tetragonal Cu3AlCs3H9 in P-42m by ML-r²SCAN → r2SCAN high-frequency relative permittivity 3.66
orthorhombic Pt2FeSbO8 in Imm2 by ML-HSE06, on the structure from r2SCAN+U → high-frequency relative permittivity 6.30
orthorhombic Ta2Mg2O7 in Imma by ML-r²SCAN → r2SCAN high-frequency relative permittivity 4.27
SrGeV2O8 in P-3 by ML-r²SCAN → high-frequency relative permittivity 3.60
orthorhombic Hf2BiNaO6 in Pmn21 by ML-HSE06, on the structure from r2SCAN+U → high-frequency relative permittivity 4.60
KBaCl3 in Pm-3m by ML-r2SCAN and r2SCAN+rVV10 → high-frequency relative permittivity 2.47
hexagonal CrAlF6 in P-6 by ML-HSE06 → high-frequency relative permittivity 2.21
triclinic InK3O3 in P-1 by ML-r²SCAN → high-frequency relative permittivity 2.92
monoclinic InFeAc2O6 in C2/m by ML-HSE06, on the structure from r2SCAN+U → high-frequency relative permittivity 4.58
tetragonal InSbO3 in P41 by ML-r²SCAN → high-frequency relative permittivity 4.39
triclinic V2MgTeO7 in P-1 by ML-HSE06 → high-frequency relative permittivity 4.15
cubic Sc4Dy3GdSe12 in Pm-3m by ML-r²SCAN → r2SCAN high-frequency relative permittivity 8.5
orthorhombic Cs2P3 in Fddd by ML-r2SCAN and r2SCAN+rVV10 → high-frequency relative permittivity 4.78
tetragonal BeCd2HgTe4 in P-42m by ML-HSE06 → high-frequency relative permittivity 7.92
monoclinic ErSO3Cl in P21/c by ML-r²SCAN → high-frequency relative permittivity 3.41
monoclinic InK2Rb3I6 in C2/m by ML-r²SCAN → high-frequency relative permittivity 3.10